Surrogate-model predictions

Crystal & Method & Remark & Result \\
\hline
Zn(0001)/B-terminated AlB$_2$(0001) stack & estimated r2SCAN+rVV10 & this method has passed no lab check, and failed one on pairs that react & work of interfacial separation per unit area 1.52 J m-2 \\
film of SrPd$_5$(10$\bar{1}$0) (P6/mmm) on MoSi$_2$(001) (I4/mmm) & estimated r2SCAN+rVV10 & - & interface separation energy 4.12 J m-2 \\
P63/mmc Co(10-11) on I41md NbAs(103) & estimated r2SCAN+rVV10 & - & interface separation energy 2.84 J m-2 \\
film of ThNi$_2$(10$\bar{1}$1) (P6/mmm) on Na(100) (Im$\bar{3}$m) & estimated r2SCAN+rVV10 & - & interface separation energy 0.85 J m-2 \\
Im-3m Nb(100) on I4/mcm TlInSe2(110) & estimated r2SCAN+rVV10 & this method failed a lab check: work of separation & interface separation energy 2.73 J m-2 \\
CaPtO₃(010)/PrCuS₂(001) stack & estimated r2SCAN+rVV10 & - & interface separation energy 2.46 J m-2 \\
film of CsS(010) (Immm) on Hf$_2$N$_2$S(0001) (P$\bar{3}$m1) & estimated r2SCAN+rVV10 & - & interface separation energy 0.47 J m-2 \\
film of Pt$_6$Si$_5$(001) (P2$_1$/m) on MoB$_2$(10$\bar{1}$1) (R$\bar{3}$m) & estimated r2SCAN+rVV10 & - & interface separation energy 3.94 J m-2 \\
film of LiZn(100) (Fd$\bar{3}$m) on V$_8$N(100) (P4$_2$/mnm) & estimated r2SCAN+rVV10 & - & interface separation energy 2.7 J m-2 \\
film of IrO$_2$(110) (P4$_2$/mnm) on Ca$_4$P$_2$O(001) (I4/mmm) & estimated r2SCAN+rVV10 & this method failed a lab check: work of separation & interface separation energy 1.68 J m-2 \\
film of Sb(0001) (R$\bar{3}$m) on SiGe(110) (F$\bar{4}$3m) & estimated r2SCAN+rVV10 & this method failed a lab check: work of separation & interface separation energy 0.86 J m-2 \\
film of Er(10$\bar{1}$0) (P6$_3$/mmc) on NdTe(100) (Fm$\bar{3}$m) & estimated r2SCAN+rVV10 & - & interface separation energy 1.52 J m-2 \\
film of IrSi(011) (Pnma) on IrO$_2$(101) (P4$_2$/mnm) & estimated r2SCAN+rVV10 & - & interface separation energy 2.42 J m-2 \\
film of AlAs(100) (F$\bar{4}$3m) on Cu$_2$ZnSnSe$_4$(100) (I$\bar{4}$) & estimated r2SCAN+rVV10 & - & interface separation energy 2.23 J m-2 \\
film of TiRe(110) (Pm$\bar{3}$m) on Pt$_2$B(0001) (P6$_3$/mmc) & estimated r2SCAN+rVV10 & - & interface separation energy 5.31 J m-2 \\
Zr(0001)/polar orthorhombic hafnia-type ZrO$_2$(210) stack & estimated r2SCAN+rVV10 & this method failed a lab check: a work of adhesion's change between two substrates & work of interfacial separation per unit area 2.17 J m-2 \\
CuAu(101)/LiCl(001) stack & estimated r2SCAN+rVV10 & this method failed a lab check: a work of adhesion's change between two substrates & work of interfacial separation per unit area 0.4 J m-2 \\
film of LaZn(110) (Pm$\bar{3}$m) on ScPt$_3$(100) (Pm$\bar{3}$m) & estimated r2SCAN+rVV10 & - & interface separation energy 3.89 J m-2 \\
film of Cu$_2$SnTe$_3$(121) (Imm2) on ThN(100) (Fm$\bar{3}$m) & estimated r2SCAN+rVV10 & - & interface separation energy 1.61 J m-2 \\
P4/mbm YB4(100) on Pbcn Mo2C(101) & estimated r2SCAN+rVV10 & - & interface separation energy 3.8 J m-2 \\
film of Co$_2$B(110) (I4/mcm) on TaTe$_4$(100) (P4/mcc) & estimated r2SCAN+rVV10 & - & interface separation energy 2.52 J m-2 \\
film of Ir(111) (Fm$\bar{3}$m) on CaH$_2$(100) (Pnma) & estimated r2SCAN+rVV10 & this method failed a lab check: work of separation & interface separation energy 2.6 J m-2 \\
film of PdTe$_2$(0001) (P$\bar{3}$m1) on Nb$_3$S$_4$(11$\bar{2}$0) (P6$_3$/m) & estimated r2SCAN+rVV10 & - & interface separation energy 0.58 J m-2 \\
film of RbBr(110) (Fm$\bar{3}$m) on BaCl$_2$(100) (Pnma) & estimated r2SCAN+rVV10 & - & interface separation energy 0.32 J m-2 \\
film of ZrH$_2$(101) (I4/mmm) on MoSi$_2$(110) (I4/mmm) & estimated r2SCAN+rVV10 & - & interface separation energy 2.89 J m-2 \\
film of V$_2$C(111) (Pbcn) on PdHg(110) (P4/mmm) & estimated r2SCAN+rVV10 & - & interface separation energy 2.92 J m-2 \\
film of Ti$_2$AlN(0001) (P6$_3$/mmc) on LuNiSb(110) (F$\bar{4}$3m) & estimated r2SCAN+rVV10 & this method failed a lab check: work of separation & interface separation energy 3.41 J m-2 \\
Ta₃Al₂C(100)/thallium hexachloroplatinate (100) stack & estimated r2SCAN+rVV10 & this method failed a lab check: work of separation & interface separation energy 1.14 J m-2 \\
film of LaRh(010) (Cmcm) on TaO$_2$(100) (P4$_2$/mnm) & estimated r2SCAN+rVV10 & - & interface separation energy 1.37 J m-2 \\
film of Sm$_2$O$_2$S(01$\bar{1}$1) (P$\bar{3}$m1) on LaN(100) (Fm$\bar{3}$m) & estimated r2SCAN+rVV10 & - & interface separation energy 0.99 J m-2 \\
film of TiSb$_2$(101) (I4/mcm) on AlInP$_2$(100) (P$\bar{4}$m2) [zincblende (110)] & estimated r2SCAN+rVV10 & this method failed a lab check: work of separation & interface separation energy 1.07 J m-2 \\
film of Hf$_2$S(0001) (P6$_3$/mmc) on Pd$_3$Te$_2$(021) (Cmcm) & estimated r2SCAN+rVV10 & - & interface separation energy 3.62 J m-2 \\